Neural-network predictions for materials that may not exist (not first-principles results):

## Ti4Al4AgSnPd4 [P-4m2, no. 115]
ML-r2SCAN results
best-axis ρλ: 19.1 ×10⁻¹⁶ Ω m²

## Sr2La6SnPt3C2 [R3m, no. 160]
ML-r2SCAN results
best-axis ρλ: 39.0 ×10⁻¹⁶ Ω m²